Rough figures, taken from calculations and perturbed at random

Q: What does approximate HSE06 give for interstitial hydrogen diffusion in monoclinic HfO2 (P2_1/c) (q=-1) (remark: The r2SCAN search in the smaller supercell gave a path whose top lies 0.5 eV above this path's highest saddle in that same cell)?
A: The migration barrier in the (1 0 0) plane is 1.92 eV.

Q: What does approximate HSE06 give for interstitial copper diffusion in bixbyite Sc2O3 (Ia-3) (q=+2, unpaired electrons: 1)?
A: The 3D migration barrier is 0.73 eV.

Q: What does approximate r2SCAN give for Fe migration by the interstitial mechanism in AlN (P63mc) (wurtzite, charge +2) (remark: At the highest saddle the closed shell isn't the lowest electronic state; If the spin changes on the way, to 4 unpaired electrons, the barrier in r2SCAN could be as low as 1.30 eV; In HSE06 the form with 4 unpaired electrons is 0.10 eV lower, and its own barrier is 1.11 eV; If the spin changes on the way, to 2 unpaired electrons, the barrier in r2SCAN in the smaller cell could be as low as 1.97 eV)?
A: The migration barrier in the (0 0 1) plane is 3.51 eV.

Task: estimate the approximate HSE06 result for interstitial tungsten diffusion in 3C-SiC (F-43m) (q=+1, unpaired electrons: 1).
Answer: 3D migration barrier 1.34 eV

Q: What does approximate r2SCAN give for interstitial potassium diffusion in wurtzite GaN (P6_3mc) (q=+1)?
A: The migration barrier in the (0 0 1) plane is 0.62 eV.

Task: estimate the approximate r2SCAN result for interstitial indium diffusion in zircon-type HfSiO4 (I4_1/amd) (q=+3).
Answer: migration barrier along [0 0 1] 0.42 eV

Q: What does approximate r2SCAN give for interstitial helium diffusion in orthorhombic YF3 (Pnma) (q=0)?
A: The migration barrier along [0 1 0] is 0.35 eV.

Task: estimate the approximate r2SCAN result for interstitial calcium diffusion in wurtzite ZnO (P6_3mc) (q=+2) (remark: In r2SCAN a form with the displaced host atom further from the guest, or the host further rearranged, lies up to 0.3 eV below the lowest compact form).
Answer: migration barrier in the (0 0 1) plane 0.33 eV